Ni₃AuBe₄ in Im-3m
functional: ML-DFT-r2SCAN
intrinsic resistivity at 300 K: 8.7 uOhm cm

Sc₂WB₆ in R-3m
functional: ML-DFT-r2SCAN
intrinsic resistivity at 300 K: 11.5 uOhm cm

a-La₁₇.₈Sc₁₅.₈Si₅.₉O₅₆.₈N₃.₆
functional: ML-DFT-HSE06
remark: a learned potential made the glass
predicted band gap E_g including band-tail states: 4.49 eV

SrLaSi₂O₇ in C2
functional: ML-r2SCAN+U and HSE06
static dielectric constant: 10.3

MgZnTe2 in I-42d, F on Te's site, in the growth that favours it most
functional: ML-r2SCAN+rVV10 with HSE06 band edges
remark: further charges may be stable
formation energy for E_F in the middle of the band gap: 2.00 eV

Ca4CuAl3 in Pmm2
functional: ML-DFT-r2SCAN
predicted VBM–CBM gap: 0.00 eV

Ca₂YSbO₆ in P2₁/c, vacant oxygen site (VO), optimal growth conditions for forming the defect
functional: ML-r2SCAN with HSE06 band edges
remark: further charges may be stable
formation energy for E_F in the middle of the band gap: 1.82 eV

Sr2InTaO6 in C2/m, Li on Sr's site
functional: ML-r2SCAN with HSE06 band edges
remark: further charges may be stable
ε(+/0) − E_v: 0.77 eV